ML-hybrid DFT (HSE06) predicts that LaZnVO5 (space group P21/c, no. 14) has an estimated VBM–CBM gap of 4.45 eV.
ML-r2SCAN with HSE06 band edges gives the Si (111)/TaSn2 interface (remark: this method failed a lab check) an n-type Schottky barrier height of 0.55 eV.